crystal & symmetry & case & theory & remark & ΔH_f (E_F = E_VBM + E_g/2) [eV] \\
\hline
SnHf₃O₈ & #3 & Fe replacing Hf, at the allowed chemical potentials that minimize its formation energy & ML-r²SCAN with HSE06 band edges & further charges may be stable & 0.83 \\